| formula | symmetry | functional | lattice vibrational free energy at 200 K [meV/atom] |
|---|---|---|---|
| MnFe4SiB2 | I4/mcm, no. 140 | ML-r²SCAN | 50.9 |